Properties predicted by machine learning

ML-r²SCAN+rVV10 and HSE06 run on orthorhombic Te4H4CuCl4O6 (Pmna) finished: reflectivity below the band gap = 0.101